These calculated values have been blurred a little, so none is exact

beta-gallium oxide (C2/m), defect pair of substitutional Be on the Ga site and substitutional Cl on the O site / approximate HSE06 / transition level above valence band (+2/+1): 0.18 eV
romarchite (tin monoxide), defect pair of substitutional K on the Sn site and substitutional K on the Sn site / approximate HSE06 / binding energy (positive if they attract) (Fermi level at mid-gap): -0.28 eV
monoclinic HfO2 (P21/c), F on O's site next to In on Hf's site / approximate HSE06 / transition level below conduction band (+1/0): 5.28 eV
tetragonal strontium titanate (I4/mcm), diffusion of the N_O-Vac_O complex, charge state +1 / approximate r2SCAN (remark: The test that the top is a first-order saddle didn't settle) / migration barrier (in all three dimensions): 1.96 eV
low quartz (silica), defect pair of substitutional C on the Si site and substitutional N on the O site / approximate HSE06 / binding energy (positive if they attract) (C_Si(0) + N_O(-1) → C_Si–N_O(-1)): 0.65 eV
zinc-blende AlAs (F-43m), Te on As's site next to interstitial H / approximate HSE06 / binding energy (positive if they attract) (Te_As(+1) + H_i(-1) → Te_As–H_i(0)): 0.63 eV
diamond-cubic carbon (Fd-3m), diffusion of interstitial As, charge state -1 / approximate HSE06 (remark: The program warned of excitonic_instability at the lowest form or on the highest hop, so an electronic state may not be the lowest; At the highest saddle the closed shell isn't the lowest electronic state; If the spin changes on the way, to 2 unpaired electrons, the barrier in r2SCAN could be as low as 7.31 eV; If the spin changes on the way, to 2 unpaired electrons, the barrier in HSE06 could be as low as 7.57 eV) / migration barrier (in all three dimensions): 8.78 eV
3C-SiC (F-43m), B on Si's site next to a vacancy of Si / approximate HSE06 (remark: B_Si–v_Si(0) can rearrange into a lower defect; B_Si–v_Si can rearrange into a lower defect; v_Si can rearrange into a lower defect) / binding energy (positive if they attract) (between neutral defects): 0.49 eV
WC-type tantalum nitride (P-6m2), diffusion of interstitial B / approximate r2SCAN / migration barrier (within the (0 0 1) plane): 0.87 eV
GeO2 (P42/mnm), Co migration by the interstitial mechanism, rutile, charge +2, unpaired electrons: 1 / approximate r2SCAN (remark: By the program's test, r2SCAN's top is a crossing of two electronic states, and not a smooth saddle; If the spin changes on the way, to 3 unpaired electrons, the barrier in r2SCAN could be as low as 0.66 eV; If the spin changes on the way, to 3 unpaired electrons, the barrier in HSE06 could be as low as 0.41 eV) / migration barrier (along [0 0 1]): 1.26 eV
diamond cubic Si (Fd-3m), C on Si's site next to interstitial H / approximate HSE06 / transition level above valence band (+1/0): 0.54 eV
hexagonal La2O3 (P-3m1), Zr on La's site next to interstitial H / approximate HSE06 (remark: a level of Zr_La(0) may be missing) / binding energy (positive if they attract) (between neutral defects): 3.57 eV
magnesium oxide (MgO), defect pair of substitutional F on the O site and a H interstitial / approximate HSE06 / binding energy (positive if they attract) (F_O(+1) + H_i(+1) → F_O–H_i(+2)): -0.28 eV
rhombohedral LaAlO3 (R-3c), F on O's site next to a vacancy of La / approximate HSE06 / binding energy (positive if they attract) (F_O(+1) + v_La(0) → F_O–v_La(+1)): -0.25 eV
gallium nitride (GaN), defect pair of a H interstitial and a H interstitial / approximate HSE06 / binding energy (positive if they attract) (H_i(+1) + H_i(+1) → H_i–H_i(+2)): -0.14 eV
aluminum nitride (AlN), defect pair of substitutional Si on the Al site and substitutional Zr on the Al site / approximate HSE06 (remark: the host may rearrange around Si_Al–Zr_Al(-1)) / binding energy (positive if they attract) (Si_Al(+1) + Zr_Al(-1) + e⁻ → Si_Al–Zr_Al(-1)): 1.29 eV
zircon-type ZrSiO4, defect pair of substitutional P on the Si site and a Si vacancy defect / approximate HSE06 (remark: the host may rearrange around P_Si–v_Si(+2); P_Si–v_Si can rearrange into a lower defect; a lower state of P_Si–v_Si(+2) may be missing; v_Si(0) can rearrange into a lower defect; the host may rearrange around v_Si(0); v_Si can rearrange into a lower defect) / binding energy (positive if they attract) (P_Si(+1) + v_Si(0) + h⁺ → P_Si–v_Si(+2)): 0.8 eV
monoclinic zirconia (P21/c), diffusion of interstitial Ga, charge state +3 / approximate r2SCAN / migration barrier (within the (1 0 0) plane): 1.82 eV
α-alumina, defect pair of substitutional Mg on the Al site and substitutional Si on the Al site / approximate HSE06 / binding energy (positive if they attract) (Mg_Al(-1) + Si_Al(-1) → Mg_Al–Si_Al(-2)): -0.18 eV
β-silicon nitride (P63/m), diffusion of the P_N-Vac_N complex, charge state +1 / approximate HSE06 (remark: At the highest saddle the closed shell isn't the lowest electronic state) / migration barrier (along [0 0 1]): 4.85 eV
gold (Au), diffusion of the Sn_Au-Vac_Au complex / approximate r2SCAN / migration barrier (in all three dimensions): 0.21 eV
gallium arsenide (GaAs), defect pair of substitutional N on the As site and substitutional Te on the As site / approximate HSE06 (remark: the host may rearrange around N_As–Te_As(-1); at or just beyond a band edge in HSE06) / transition level above valence band (+1/-1): 1.26 eV
rutile (titanium dioxide), substitutional Nb on the Ti site / approximate HSE06 (remark: sensitive to the host's soft mode) / transition level above valence band (+1/0): 2.99 eV
bixbyite indium oxide (Ia-3), defect pair of substitutional N on the O site and an In vacancy defect / approximate HSE06 / binding energy (positive if they attract) (N_O(+2) + v_In(0) → N_O–v_In(+2)): 5.14 eV